Estimated by a model fitted to DFT

At the surrogate HSE06 hybrid DFT level, Ca on Si's site next to Sb on C's site in 4H-SiC (P63mc) shows a binding energy Eb for neutral defects (positive = bound) of 3.62 eV.

According to surrogate HSE06 hybrid DFT, Cl incorporated on the N sublattice next to a C interstitial defect (Cl_N–C_i) in GaN has a binding energy Eb for EF at the CBM (positive = bound) of 1.46 eV.

At the surrogate HSE06 hybrid DFT level, C incorporated on the O sublattice next to a H interstitial defect (C_O–H_i) in wurtzite BeO shows a binding energy Eb for EF at the CBM (positive = bound) of -0.8 eV.

According to estimated HSE06 hybrid DFT, Cl incorporated on the O sublattice next to In incorporated on the Al sublattice (ClO–InAl) in sapphire (Al2O3) has a binding energy Eb for Cl_O^{+} + In_Al^{+} -> (Cl_O-In_Al)^{2+} (positive = bound) of 0.09 eV.

According to estimated HSE06 hybrid DFT, B incorporated on the Ge sublattice next to O incorporated on the Ge sublattice (BGe–OGe) in zinc-blende Si0.5Ge0.5 (modeled as an ordered alloy) has a binding energy Eb for B_Ge^{-} + O_Ge^{0} -> (B_Ge-O_Ge)^{-} (positive = bound) of 0.14 eV.

At the ML-predicted HSE06 hybrid DFT level, Ge incorporated on the Si sublattice next to Se incorporated on the O sublattice (GeSi–SeO) in alpha-quartz O2Si shows a binding energy Eb for Ge_Si^{0} + Se_O^{2+} + h⁺ -> (Ge_Si-Se_O)^{3+} (positive = bound) of 0.99 eV.

According to ML-HSE06 hybrid DFT, W on Hf's site next to a vacancy of Zr in HfZrO4 (Pc) (an ordered alloy) has a binding energy Eb for W_Hf^{3-} + V_Zr^{4-} -> (W_Hf-V_Zr)^{7-} (positive = bound) of -1.18 eV.

At the estimated HSE06 hybrid DFT level, Lu incorporated on the Sr sublattice next to P incorporated on the O sublattice (LuSr–PO) in tetragonal O3SrTi (I4/mcm) shows a binding energy Eb for Fermi level at the host's own trapped hole's level (positive = bound) of 0.12 eV.

At the surrogate HSE06 hybrid DFT level, Mg on Si's site next to Te on Si's site in diamond cubic Si (Fd-3m) shows a binding energy Eb for neutral defects (positive = bound) of 3.15 eV.

At the ML-HSE06 hybrid DFT level, Be incorporated on the Si sublattice next to Ge incorporated on the Si sublattice (BeSi–GeSi) in β-N4Si3 shows a binding energy Eb for Be_Si^{-} + Ge_Si^{0} -> (Be_Si-Ge_Si)^{-} (positive = bound) of 0.05 eV.

According to ML-estimated HSE06 hybrid DFT, a defect pair of a B substitutional on Zn and a Nb substitutional on Zn in cubic zinc sulphide has a binding energy Eb for EF at the CBM (positive = bound) of 0.29 eV.

At the ML-predicted HSE06 hybrid DFT level, K incorporated on the In sublattice next to La incorporated on the In sublattice (KIn–LaIn) in cubic In2O3 shows a binding energy Eb for EF at the CBM (positive = bound) of 0.05 eV.